Surrogate-model predictions

Crystal, Space group, System, Theory, Remark, Result
Si, -, "Ga_Si bound to a nearest-neighbour Si vacancy, q = -2, diamond-cubic", ML-estimated HSE06, -, migration energy 1.34 eV
α-Al2O3, -, Li_Al-Ni_Al pair, surrogate HSE06, -, binding energy of the complex formed via Li_Al(-1) + Ni_Al(0) → Li_Al–Ni_Al(-1) 0.96 eV
SnO2, P42/mnm, "interstitial Bi atoms carrying total charge +1, rutile", ML-predicted r2SCAN, -, kinetic barrier to long-range diffusion 0.97 eV
m-HfO2, -, complex of an interstitial C atom and the Cr interstitial at nearest-neighbour separation, ML-predicted HSE06, shallow levels aren't counted, +8/+7 thermodynamic level below the CBM 5.24 eV
fluorite CaF2, -, S_F substitution next to substitutional Sc on the Ca sublattice, ML-estimated HSE06, shallow levels aren't counted, thermodynamic charge transition level (-1/-2) from the valence band 9.06 eV
wurtzite GaN, -, K_Ga-Y_Ga complex, ML-predicted HSE06, shallow levels aren't counted, thermodynamic charge transition level (0/-1) from the valence band 1.18 eV
HfZrO4, Pc, "O interstitial beside a Zn atom occupying a Zr site, an ordered alloy", ML-predicted HSE06, -, binding energy (positive if they attract) (Zn_Zr(0) + O_i(+2) → Zn_Zr–O_i(+2)) 1.41 eV
bixbyite In2O3, -, Ca at a site normally held by In immediately neighbouring a single N atom replacing O, estimated HSE06, shallow levels aren't counted, location of ε(+4/+3) above the valence band edge 0.89 eV
Y3Al5O12, Ia-3d, "interstitial Sn in the 0 charge state, garnet", ML-estimated r2SCAN, -, rate-limiting migration barrier 0.66 eV
rhombohedral LaAlO3, -, vacant O site adjacent to Zn occupying one Al site, ML-estimated HSE06, -, Fermi-level-dependent binding energy at the valence band's top 0.02 eV
zinc-blende ZnTe, -, Fe at an interstitial site as a nearest neighbour of substitutional Ge on the Zn site, ML-predicted HSE06, -, fixed-charge binding energy (q = +3) -0.6 eV
zinc-blende BAs, -, Nb at a site normally held by B and C on the B sublattice on neighbouring sites, ML-estimated HSE06, -, binding energy (Fermi level at the conduction band's bottom) 0.65 eV
beta-Si3N4, P63/m, As on the Si sublattice adjacent to an extra Cr atom between lattice sites, ML-HSE06, -, charge-conserving binding energy for As_Si(+1) + Cr_i(0) → As_Si–Cr_i(+1) 1.04 eV
BN, F-43m, "Pt migration by the interstitial mechanism, zinc-blende, charge +2", ML-r2SCAN, -, migration enthalpy 2.05 eV
α-quartz SiO2, -, nearest-neighbour pair of a single Fe atom replacing Si and a single O vacancy, ML-estimated HSE06, -, association energy for Fe_Si(0) + v_O(+2) → Fe_Si–v_O(+2) 1.48 eV
4H-SiC, -, Mn atom at an interstitial site beside a Be atom occupying a Si site, estimated HSE06, shallow levels aren't counted, +2/+1 level below the conduction band minimum 3.11 eV